Task: estimate the ML-r2SCAN+rVV10 result for V2SiGe2S8 (P2/m).
Answer: effective mass of holes 4.1 m_0

Q: What does ML-r2SCAN with HSE06 band edges give for a Nb3Te contact on Si(111) (remark: this method failed a lab check)?
A: The Schottky barrier Φ_n is 0.38 eV.

Q: What does ML-r2SCAN+rVV10 give for Fm-3m Pt(100)/I4/mmm Cs2HgO2(001), coincidence cell 2 (remark: this method failed a lab check)?
A: The interfacial work of separation is 0.51 J/m².

Q: What does ML-r2SCAN meta-GGA give for the (001) surface of Ca6Ag3Si5 (Cm)?
A: The specific surface energy is 0.79 J/m².